Estimates, from a fitted model

# ML-estimated volume per atom [Å³]
TlCuTe, 25.7
Li₂TiGeS₅, 19.50
tetragonal DyIn₂Au₂ (No. 139), 21.9
Sr₃Ce₂B₄O₁₂, 12.87
triclinic ScCF₆ (No. 2), 14.63
Rb₅CuAg₂O₄, 24.2
BaMg₂P₆H₄O₁₄, 12.69
Na₅BiO₅, 14.44